{"compound": "Rb5AgP2", "space_group": "Immm", "method": "ML-r²SCAN", "effective hole mass [m_0]": 2.2}
{"compound": "strontium yttrium aluminum oxide (SrYAl₃O₇)", "space_group": "#35", "method": "ML-r²SCAN", "effective hole mass [m_0]": 5}
{"compound": "rubidium lithium platinum chloride (RbLiPtCl₆)", "space_group": "#185", "method": "ML-r2SCAN+rVV10", "effective hole mass [m_0]": 7}
{"compound": "Mn2ZrSe4", "space_group": "P-42m", "method": "ML-r²SCAN", "effective hole mass [m_0]": 1.6}